melt-quenched amorphous Sn0.13Ge0.6Te0.15Se0.12
functional: ML-r2SCAN+rVV10
remark: a learned potential made the glass
modulus of elasticity: 49 GPa

melt-quenched amorphous Ti0.21Ge0.39Te0.14Se0.26
functional: ML-r2SCAN+rVV10
remark: a learned potential made the glass
modulus of elasticity: 46 GPa

amorphous B67Na21Ca10Zn2 oxide
functional: ML-r2SCAN+rVV10
remark: a learned potential made the glass
modulus of elasticity: 44 GPa

amorphous Hf70Cr30 oxynitride with 32% N
functional: ML-r2SCAN+rVV10
remark: a learned potential made the glass
modulus of elasticity: 150 GPa